Estimates for ideal, clean interfaces

## Fm-3m La(100) grown on Fm-3m Li<sub>3</sub>Sb(100)
ML-r2SCAN+rVV10 results
remark: this method failed a lab check: work of separation
work of interfacial separation: 1.1 J/m2

## La(111) deposited on B-ended MgB<sub>2</sub>(10−14)
ML-r2SCAN+rVV10 results
remark: this method has passed no lab check, and failed one on pairs that react
work of separation (WoS): 2.5 J/m2

## Pm-3m BaNbO3(111) on Pca21 HfO2(210)
ML-r2SCAN+rVV10 results
remark: this method failed a lab check: work of separation
work of interfacial separation: 2.1 J/m2

## P-62m Pd<sub>2</sub>Ge(11-21) grown on R-3m TlSbTe<sub>2</sub>(11-20)
ML-r2SCAN+rVV10 results
remark: this method failed a lab check: work of separation
work of interfacial separation: 1 J/m2

## Fm-3m Ag(111) grown on Pm-3m PrMg(111)
ML-r2SCAN+rVV10 results
work of interfacial separation: 2 J/m2

## Fm-3m LaSe(100) grown on P6<sub>3</sub>/mmc Ta<sub>2</sub>AlC(0001)
ML-r2SCAN+rVV10 results
work of interfacial separation: 2.1 J/m2

## P6<sub>3</sub>/mmc K<sub>3</sub>Sb(10-10) grown on I4<sub>1</sub>/amd TaBO<sub>4</sub>(100)
ML-r2SCAN+rVV10 results
work of interfacial separation: 0.6 J/m2

## Fm-3m ThO<sub>2</sub>(110) grown on P-3m1 CaI<sub>2</sub>(0001)
ML-r2SCAN+rVV10 results
work of interfacial separation: 0.3 J/m2